# Approximate values from a learned model for materials that may not exist

With ML-r2SCAN with HSE06 band edges, we obtain for substitutional Pb on the Bi site in bismuth tetratitanate (Bi2Ti4O11) (space group C2/c, #15) (growth conditions giving the lowest defect formation energy) (remark: further charges may be stable) an energy of formation for net charge +1 with the electron chemical potential at the VBM of 0.22 eV.
With ML-r2SCAN, we obtain for BaMg3Ag2 (space group Cmcm, #63) a C11 of 56 GPa.